Surrogate-model predictions

Ca₂Ge(100) covered by PtCoO₂(112̄0) by ML-r2SCAN+rVV10 (remark: this method failed a lab check: work of separation) -> W_sep 2.51 J/m2
Nb₂GaC(0001) covered by IrGe(011) by ML-r2SCAN+rVV10 -> W_sep 4.24 J/m2
P63/m Nb3Te4(10-10) on I-42m Cu2ZnGeS4(110) by ML-r2SCAN+rVV10 (remark: this method failed a lab check: work of separation) -> W_sep 0.92 J/m2
Sb(0001) covered by InTe(111) by ML-r2SCAN+rVV10 -> W_sep 0.74 J/m2
Pm-3m LaMg(110) on P-62m TaN(11-20) by ML-r2SCAN+rVV10 -> W_sep 3.05 J/m2
P42/mnm IrO2(100) on F-43m ErNiSb(110) by ML-r2SCAN+rVV10 (remark: this method failed a lab check: work of separation) -> W_sep 3.42 J/m2
NaI(100) covered by SrSe(100) by ML-r2SCAN+rVV10 -> W_sep 0.62 J/m2
I41/amd Sn(100) on Fm-3m Yb(100) by ML-r2SCAN+rVV10 -> W_sep 1.91 J/m2